Machine-learning estimates, not calculations

Calculations on the zinc–sodium complex (Zn_{C}–Na_{i}) in 4H-SiC with surrogate HSE06 hybrid DFT yield a binding energy (positive if they attract) (Zn_C(+1) + Na_i(+1) → Zn_C–Na_i(+2)) of 0.16 eV.

Calculations on vanadium migration by the interstitial mechanism in HfO2 (space group Pca21) (polar orthorhombic, charge 0) with ML-estimated r2SCAN meta-GGA yield a migration barrier of 2.24 eV.

With ML-HSE06 hybrid DFT, we obtain for the phosphorus–cobalt complex (P_{Si}–Co_{i}) in diamond cubic Si (remark: shallow levels aren't counted) a transition level above valence band (+2/+1) of 0.6 eV.

Calculations on the sulfur–strontium complex (S_{N}–Sr_{Ga}) in wurtzite GaN with ML-predicted HSE06 hybrid DFT yield a binding energy (positive if they attract) (S_N(+1) + Sr_Ga(0) → S_N–Sr_Ga(+1)) of 0.14 eV.

With surrogate HSE06 hybrid DFT, we obtain for the beryllium–potassium complex (Be_{Al}–K_{Al}) in α-Al2O3 (space group R-3c) a binding energy (positive if they attract) (Be_Al(-1) + K_Al(-2) → Be_Al–K_Al(-3)) of -0.42 eV.

Calculations on the molybdenum–lithium complex (Mo_{Zr}–Li_{i}) in monoclinic ZrO2 with ML-estimated HSE06 hybrid DFT (remark: shallow levels aren't counted) yield a transition level above valence band (0/-1) of 5.03 eV.